Estimates for ideal, clean interfaces

{"compound": "cubic CaSe(100) deposited on hexagonal Sc2O2S(0001)", "method": "estimated r2SCAN+rVV10", "interface separation energy [J/m^2]": 0.5}
{"compound": "Pm-3m NdZn(110) on P63/mmc WSe2(0001)", "method": "estimated r2SCAN+rVV10", "remark": "this method failed a lab check: work of separation", "interface separation energy [J/m^2]": 0.91}
{"compound": "P-4m2 Si3Ge(110) [diamond structure (100)] on P4/nmm LaCuOSe(102)", "method": "estimated r2SCAN+rVV10", "interface separation energy [J/m^2]": 0.83}
{"compound": "orthorhombic Ni2Si(101) deposited on cubic ScAl3(110)", "method": "estimated r2SCAN+rVV10", "interface separation energy [J/m^2]": 3.44}
{"compound": "trigonal SiTe2(0001) deposited on C49 ZrSi2(010)", "method": "estimated r2SCAN+rVV10", "interface separation energy [J/m^2]": 2.15}
{"compound": "P4/mmm FePt(001) on Pa-3 RuS2(100)", "method": "estimated r2SCAN+rVV10", "remark": "this method failed a lab check: work of separation", "interface separation energy [J/m^2]": 2.68}
{"compound": "monoclinic Nb2Se3(10-1) deposited on full-Heusler Co2MnAl(111)", "method": "estimated r2SCAN+rVV10", "interface separation energy [J/m^2]": 2.06}
{"compound": "TiSi2(001) [Cmcm] deposited on rhombohedral SrZrN2(10-14)", "method": "estimated r2SCAN+rVV10", "remark": "this method failed a lab check: work of separation", "interface separation energy [J/m^2]": 1.23}
{"compound": "rhombohedral As(0001) deposited on body-centered cubic Mo(110)", "method": "estimated r2SCAN+rVV10", "interface separation energy [J/m^2]": 2.1}
{"compound": "cubic PtAl(110) deposited on tetragonal Mo3B2(201)", "method": "estimated r2SCAN+rVV10", "interface separation energy [J/m^2]": 3.53}
{"compound": "trigonal CaZn2P2(0001) deposited on trigonal Pr2O2S(0001)", "method": "estimated r2SCAN+rVV10", "interface separation energy [J/m^2]": 1.5}
{"compound": "C2/m AlWO4(20-1) on Ima2 Sr2In2O5(100)", "method": "estimated r2SCAN+rVV10", "interface separation energy [J/m^2]": 1.51}